NbPt deposited on Al$_{2}$O$_{3}$, with 7 O/nm² at the interface / ML-r2SCAN (remark: a learned potential made the glass; this method failed a lab check) / effective workfunction Φ$_{eff}$ 5.21 eV
LaPdGe (P4/nmm), (114) surface plane / ML-r2SCAN / WF 3.29 eV
MgBi2Se4 (Ibam) / ML-r2SCAN / clamped-ion permittivity ε$_{∞}$ computed with the r2SCAN functional 12.4
crystalline W$_{3}$Re deposited on HfO$_{2}$ / ML-r2SCAN (remark: a learned potential made the glass) / unrelaxed work of separation 2.81 J m-2
MnCuO3 (R-3), (0001) surface / ML-r2SCAN / valence band maximum below the vacuum level 5.64 eV
fcc Rh(110)/ε-GaSe(0001) / ML-r2SCAN+rVV10 (remark: this method failed a lab check) / work of separation (WoS) 1.16 J m-2
a-SiO$_{2}$/a-HfO$_{2}$ (oxide layer: 50% Ce + 50% Te) / ML-r2SCAN (remark: a learned potential made the glass; this method failed a lab check; the HfO2 is largely crystalline) / change in threshold voltage -0.630 V
Ra$_{3}$SrMg$_{4}$ (P4/mmm) / ML-PBEsol / bulk modulus K 16.8 GPa
Cu$_{2}$ZnGeTe$_{4}$ (I$\bar{4}$2m), (101) surface plane / ML-r2SCAN+rVV10 / γ$_{surf}$ 0.55 J m-2
NbS on AlGaAs2(001) / ML-r2SCAN / interfacial energy γ 0.22 J m-2
BaLaInO4 (P212121), (120) surface / ML-RPBE / H adsorption energy (RPBE) -0.44 eV
Ba$_{2}$CaMgY$_{2}$F$_{14}$ (C2/c) / ML-r2SCAN / static relative permittivity 10.0
ML PtTe$_{2}$/Sb(01$\bar{1}$2) interface / ML-r2SCAN+rVV10 / unrelaxed work of separation W$_{sep}$ 0.41 J m-2
Rh(111) on V-terminated A15-type V$_{3}$Si(111) / ML-r2SCAN+rVV10 (remark: this method failed a lab check) / interfacial cleavage energy 5.22 J m-2
amorphous Co69Fe20Hf11 / ML-r2SCAN (remark: a learned potential made the glass) / dens. 9.74 g/cm3
BaAg2MgV2O8 (P-3), (0001) surface, from the bulk band edges / ML-r2SCAN / valence band maximum below the vacuum level 5.44 eV
LiCdBO$_{3}$ (P$\bar{1}$), (111) surface plane, from the bulk band edges / ML-HSE06 / valence band maximum below the vacuum level 6.87 eV
RuIn$_{3}$ (P4$_{2}$/mnm), Sn$_{\mathrm{In}}$ / ML-DD-RSH-CAM (remark: further charges may be stable) / (0/+1) charge transition level above the VBM 0.47 eV
SrNiF$_{6}$ (R$\bar{3}$m), O$_{\mathrm{F}}$ / ML-r2SCAN with HSE06 band edges (remark: further charges may be stable) / (−1/0) charge transition level above the VBM 3.61 eV
La$_{2}$PbTe (P4/mmm), (001) surface plane / ML-r2SCAN+rVV10 / WF 3.59 eV
C$_{11}$H$_{11}$ClN$_{2}$O$_{3}$ (P$\bar{1}$) / ML-r2SCAN+rVV10 / effective hole mass 9.1 m_0
CsYSBr$_{4}$ (C2) / ML-G0W0 with spin-orbit coupling / estimated bandgap 5.30 eV
a-In-Ge (37 at.% Ge, balance In) / ML-r2SCAN+rVV10 (remark: a learned potential made the glass) / dens. 6.47 g/cm3
Mg$_{2}$Zn$_{3}$SeS$_{4}$ (I$\bar{4}$m2), F$_{\mathrm{Se}}$ / ML-HSE06 (remark: further charges may be stable) / (0/+1) charge transition level above the VBM 2.70 eV
TiSi$_{2}$(001) [Cmcm]/chalcopyrite CuInTe$_{2}$(001) / ML-r2SCAN+rVV10 (remark: this method failed a lab check) / work of separation (WoS) 1.20 J m-2
Pd(111) on delafossite-type CuAlO$_{2}$(01$\bar{1}$2) / ML-r2SCAN+rVV10 (remark: this method failed a lab check) / interfacial cleavage energy 1.38 J m-2
amorphous Hf38Al35Ti27 oxide / ML-r2SCAN+rVV10 (remark: a learned potential made the glass) / Young modulus 145 GPa
NiTiO$_{3}$ (Imm2), neutral v$_{\mathrm{Ni}}$, Ni-rich / ML-r2SCAN+U / E$_{f}$ 3.79 eV
Ru(0001) on litharge-type PbO(001) / ML-r2SCAN+rVV10 with HSE06 band edges / E$_{c}$ − E$_{F}$ at the interface 0.62 eV
melt-quenched amorphous Y$_{18.3}$Si$_{15.2}$La$_{5.5}$O$_{50.6}$N$_{10.4}$ / ML-r2SCAN (remark: a learned potential made the glass) / estimated bandgap energy with band tails included 3.57 eV
amorphous SiO2/HfO2 with an oxide layer of 75% Ti and 25% B / ML-r2SCAN (remark: a learned potential made the glass; this method failed a lab check; the HfO2 is largely crystalline) / change in threshold voltage -0.097 V
Li$_{3}$YBi$_{2}$ (P$\bar{3}$m1), (21$\bar{3}$2) surface plane / ML-r2SCAN / γ$_{surf}$ 0.57 J m-2